{"formula": "Ca4PtGe3", "sg": "Pmm2", "xc": "ML-DFT-r2SCAN", "plasma frequency [eV]": 2.98}
{"formula": "Sc4AuGa2Co", "sg": "R-3m", "xc": "ML-DFT-r2SCAN", "plasma frequency [eV]": 3.14}
{"formula": "Ti3Ge2", "sg": "P4/mbm", "xc": "ML-r2SCAN, from the Fermi surface", "mean plasma frequency [eV]": 2.90}
{"formula": "MgRhAl4", "sg": "Pmma", "xc": "ML-DFT-r2SCAN", "plasma frequency [eV]": 4.42}
{"formula": "Sc3Ag5Zn6", "sg": "Immm", "xc": "ML-DFT-r2SCAN", "plasma frequency [eV]": 4.07}
{"formula": "Hf2RuTe2", "sg": "I4/mmm", "xc": "ML-DFT-r2SCAN", "plasma frequency [eV]": 3.12}
{"formula": "Mg4Sc6Co2Ni5W3", "sg": "P4/mmm", "xc": "ML-DFT-r2SCAN", "plasma frequency [eV]": 2.86}
{"formula": "Ba6Mg5", "sg": "Immm", "xc": "ML-DFT-r2SCAN", "plasma frequency [eV]": 2.15}
{"formula": "V2Co3", "sg": "R-3m", "xc": "ML-DFT-r2SCAN", "plasma frequency [eV]": 3.07}
{"formula": "Y8SiAl2", "sg": "C2/m", "xc": "ML-DFT-r2SCAN", "plasma frequency [eV]": 1.75}
{"formula": "Mg17Al11Sn", "sg": "Cm", "xc": "ML-DFT-r2SCAN", "plasma frequency [eV]": 3.89}
{"formula": "Ag5Au5Zn2", "sg": "C2/m", "xc": "ML-DFT-r2SCAN", "plasma frequency [eV]": 7.39}
{"formula": "MgRh2Ir3", "sg": "P4/mmm", "xc": "ML-DFT-r2SCAN", "plasma frequency [eV]": 6.38}
{"formula": "CaMgSi2Ru4", "sg": "P4/mmm", "xc": "ML-DFT-r2SCAN", "plasma frequency [eV]": 4.88}
{"formula": "ScMnIn5", "sg": "P4/mmm", "xc": "ML-DFT-r2SCAN", "plasma frequency [eV]": 4.03}
{"formula": "IrNi5P", "sg": "I4/mmm", "xc": "ML-DFT-r2SCAN", "plasma frequency [eV]": 3.90}
{"formula": "Pt2LaIn9", "sg": "R-3m", "xc": "ML-DFT-r2SCAN", "plasma frequency [eV]": 3.95}
{"formula": "CaHf4In5Co5", "sg": "Immm", "xc": "ML-DFT-r2SCAN", "plasma frequency [eV]": 2.08}
{"formula": "ScMn3Ni8", "sg": "P3m1", "xc": "ML-DFT-r2SCAN", "plasma frequency [eV]": 2.98}
{"formula": "NaMgCuSi", "sg": "Pmn21", "xc": "ML-DFT-r2SCAN", "plasma frequency [eV]": 2.65}
{"formula": "Cu2NiSi", "sg": "I-4m2", "xc": "ML-DFT-r2SCAN", "plasma frequency [eV]": 7.03}
{"formula": "YRhCuGa2", "sg": "I-4m2", "xc": "ML-DFT-r2SCAN", "plasma frequency [eV]": 5.24}
{"formula": "NiPt7Si8", "sg": "Pm", "xc": "ML-DFT-r2SCAN", "plasma frequency [eV]": 3.98}
{"formula": "Al40Ga7Fe32Rh", "sg": "R-3m", "xc": "ML-DFT-r2SCAN", "plasma frequency [eV]": 1.65}